Machine-learning estimates, not calculations

1. Ni$_{3}$C (01$\bar{1}$2) [R$\bar{3}$c]/NiAl (110) [Pm$\bar{3}$m] junction: ML-estimated r2SCAN+rVV10 ideal work of separation (W$_{sep}$) 4 J m-2
2. Ni (001) on top of BaSO$_{4}$ (100) (baryte structure): ML-estimated r2SCAN+rVV10 (remark: this method failed a lab check: a work of adhesion's change between two substrates) separation work 0.7 J m-2
3. Ti$_{2}$AlC (0001) [P6$_{3}$/mmc]/CoSi (111) [P2$_{1}$3] junction: ML-estimated r2SCAN+rVV10 ideal work of separation (W$_{sep}$) 5 J m-2
4. I4/mmm WSi2(001) on P63/mmc Ti2GaN(0001): ML-estimated r2SCAN+rVV10 ideal work of separation (W$_{sep}$) 4.8 J m-2
5. La (110) [Fm$\bar{3}$m]/BaNbO$_{3}$ (100) [Pm$\bar{3}$m] junction: ML-estimated r2SCAN+rVV10 ideal work of separation (W$_{sep}$) 2.6 J m-2
6. LaCd (100) [Pm$\bar{3}$m]/ZnSe (100) [F$\bar{4}$3m] junction: ML-estimated r2SCAN+rVV10 (remark: this method failed a lab check: work of separation) ideal work of separation (W$_{sep}$) 2.6 J m-2
7. Ta$_{2}$Te$_{3}$ (20$\bar{1}$) [C2/m]/RuO$_{2}$ (100) [P4$_{2}$/mnm] junction: ML-estimated r2SCAN+rVV10 ideal work of separation (W$_{sep}$) 0.3 J m-2
8. Ta (111) [Im$\bar{3}$m]/Al (111) [Fm$\bar{3}$m] junction: ML-estimated r2SCAN+rVV10 ideal work of separation (W$_{sep}$) 4.1 J m-2
9. P-421c Pd4S(100) on Cmc21 K2Se3(010): ML-estimated r2SCAN+rVV10 (remark: this method failed a lab check: work of separation) ideal work of separation (W$_{sep}$) 1.9 J m-2
10. P-62m Pd2Ge(11-21) on Fddd RuAl2(111): ML-estimated r2SCAN+rVV10 (remark: this method failed a lab check: work of separation) ideal work of separation (W$_{sep}$) 2.9 J m-2
11. SrTl (100) [Pm$\bar{3}$m]/Pb (110) [Fm$\bar{3}$m] junction: ML-estimated r2SCAN+rVV10 ideal work of separation (W$_{sep}$) 1.4 J m-2
12. Pt (100) [Fm$\bar{3}$m]/Cu$_{2}$CdSiTe$_{4}$ (110) [I$\bar{4}$2m] junction: ML-estimated r2SCAN+rVV10 (remark: this method failed a lab check: work of separation) ideal work of separation (W$_{sep}$) 2.4 J m-2